Estimates, from a fitted model

Each compound, then its ML-estimated heat of formation [eV per atom]
orthorhombic InCl3 (Pnma) | -1.4
CsN | -0.19
MoH4SO4 | -1.1
Ge2Zr3 | -0.9
ScI3 | -1.4
Cs13La3Zr2Cl30 | -2.4
Zn2Si | -0.06
Zr2Mn0.35Ni6.65 | -0.46
Mo0.4W0.6S2 | -0.9
TaIr2 | -0.60
CuF | -1.2
Mn0.98Sr0.02SO4 | -1.9
Li3Ta | 0.18
Ca5As3F | -1.8
HfZn2.1In0.9 | -0.31
MnSi12 | -0.02